# Estimates from a network trained on simulations for known or invented materials

With ML-r²SCAN with HSE06 band edges, we obtain for SiGe (001) with a VCoSi overlayer (remark: this method failed a lab check) a Schottky barrier Φn of 0.7 eV.